ML-r2SCAN + spin-orbit coupling gives NdBi2InO6 [P21/c] a spin splitting ΔCB of 0 meV.
ML-r2SCAN predicts that Au9InGa2 [P4/mmm] has an Im ε_inter at ħω = 0.5 eV of 74.
ML-r2SCAN shifted to the HSE06 gap gives K2CoO2 [P21/c] an α_dir(589 nm) of 0 per μm.
ML-r2SCAN gives AlNbO4 [P2/c] a Δn of 0.15.
ML-DD-r2SCANH with spin-orbit coupling gives CaZrTiSnO6 [C2/m] an energy by which the lowest direct gap exceeds the band gap with the DD-r2SCANH functional of 0.13 eV.
ML-r2SCAN+rVV10 with HSE06 band edges predicts that the point defect Br_Se in BaAg2Ge2Se4S2 [P-1] (growth conditions most conducive to defect formation) (remark: further charges may be stable) has a defect formation energy at the valence band maximum (q = -1) of 2.2 eV.
ML-r2SCAN gives CaYPd2Ge4 [Amm2] a K/μ of 3.2.
ML-r2SCAN predicts that Ca2Sn [I4/mmm] has a stiffness matrix element C44 of 22 GPa.